Estimates, from a fitted model

# ML-estimated optical dielectric constant; ML-estimated forbidden gap [eV]
CuF3Rb is 2.64 3.2
Sr2Tm3Nb5O19 is 4.45 4.3
NiFe4Hg2S9 is 11.4 0.59
trifluoroarsine is 2.27 6.2
K2Ca3S2O10 is 2.60 7.2
As2Cd0.81Hg0.19 is 12.1 0.9
Cs9Fe2Al3Ga2O15 is 3.23 3.3
LiBrO3 is 3.01 5.7